# Surrogate-model predictions for materials that may not exist

crystal & space group & case & theory & remark & result \\
\hline
V(110) bonded to TiO2-terminated SrTiO$_{3}$(001) (cubic perovskite type) & - & - & ML-r2SCAN+rVV10 & this method failed a lab check & work of separation 3.0 J/m² \\
rhombohedral Ca$_{6}$SiAg$_{2}$O$_{6}$ & R$\bar{3}$ & - & ML-r2SCAN meta-GGA & - & shear modulus 46 GPa \\
monoclinic RbCdHCl$_{2}$ & C2 & Rb monovacancy & ML-r2SCAN+rVV10 with HSE06 band edges & further charges may be stable & transition level above valence band (0/-1) 1.5 eV \\
monoclinic Sr$_{2}$LaAgSe$_{4}$ & P2/m & - & ML-r2SCAN+rVV10 & - & mean electron effective mass 0.5 electron masses \\
orthorhombic GeBiSe & Pnna & - & ML-r2SCAN+rVV10 & - & bulk modulus 23 GPa \\
tetragonal La$_{2}$Fe$_{4}$NiPt$_{5}$ & P4/nmm & - & ML-r2SCAN meta-GGA & - & plasma frequency 3.1 eV \\
monoclinic lithium neodymium tetraphosphate & C2/c & neutral Li monovacancy, Li-rich regime & ML-r2SCAN meta-GGA & - & formation energy 6.9 eV \\
WSc3N4 & Pmma & (011) surface & ML-r2SCAN meta-GGA & - & surface energy 1.9 J/m² \\
tetragonal SmZn$_{4}$Al$_{8}$(101) slab & I4/mmm & - & ML-r2SCAN meta-GGA & - & surface energy 0.9 J/m² \\
monolayer PtS2 on Au(100) & - & - & ML-r2SCAN+rVV10 & - & unrelaxed work of separation 0.9 J/m² \\
Nb$_{5}$Te$_{4}$(110) on a body-centered cubic W(111) substrate, fit 2 & - & - & ML-r2SCAN+rVV10 & this method failed a lab check & work of separation 2.3 J/m² \\
a-HfO$_{2}$–crystalline IrMo interface & - & - & ML-r2SCAN meta-GGA & a learned potential made the glass & unrelaxed work of separation 2.8 J/m² \\
amorphous Dy0.6B0.4O1.5 on GaN & - & - & ML-r2SCAN with hybrid band edges & a learned potential made the glass; this method failed a lab check; 4f levels left out & electron barrier 2.4 eV \\
cubic gallium & Fm$\bar{3}$m & dilute Nb dopant & ML-r2SCAN meta-GGA & - & heat of solution from its element -0.5 eV \\
Ni$_{3}$B contact on Si(110), with Ag segregation & - & - & ML-r2SCAN with HSE06 band edges & this method failed a lab check & electron barrier 0.6 eV \\
hexagonal YSn$_{7}$ & P$\bar{6}$m2 & - & ML-r2SCAN meta-GGA & - & formation energy -0.1 eV per atom \\